Estimates, from a fitted model

For each compound: ML-estimated Poisson's ratio ν; ML-estimated bulk modulus B [GPa]; ML-estimated energy of formation [eV/at.]; ML-estimated thermal conductivity [W/(cm K)]; ML-estimated Debye characteristic temperature [K]
V0.95Cr0.05 | 0.38 169 -0.03 0.284 400
In14H8N2S3 | 0.30 33.2 -0.09 0.0197 182
cubic Mn<sub>2</sub>Ti<sub>2</sub>C<sub>3</sub>N (Fm-3m) | 0.23 219 -0.69 0.177 712
Hf<sub>4</sub>TiSiN<sub>4</sub> | 0.24 228 -1.67 0.152 453
Sn2F5 | 0.27 24.5 -2.44 0.0107 214
rhombohedral Al<sub>6</sub>P (R-3m) | 0.26 80 -0.14 0.338 474
Al<sub>2.07</sub>Pt<sub>1.93</sub> | 0.31 197 -1.03 0.208 340
tetragonal Nd<sub>0.05</sub>Ho<sub>0.95</sub>PO<sub>4</sub> (I4<sub>1</sub>/amd) | 0.31 150 -3.42 0.072 498
LaY2NbO7 | 0.26 127 -3.65 0.0100 475
ZrC<sub>0.864</sub>Rh<sub>0.096</sub> | 0.22 198 -1.03 0.176 574
Ti2V8C9As | 0.22 230 -0.62 0.126 759
Mn<sub>2</sub>Be | 0.16 153 -0.17 0.148 610
Al<sub>2</sub>Gd<sub>2</sub>BaO<sub>7</sub> | 0.25 155 -3.62 0.0270 506
Be<sub>4</sub>W<sub>2</sub>O<sub>9</sub>F<sub>2</sub> | 0.26 84 -2.73 0.0415 451
cubic AuS (Fm-3m) | 0.33 35.3 -0.03 0.0358 141
Co<sub>4</sub>SnY | 0.33 132 -0.28 0.108 327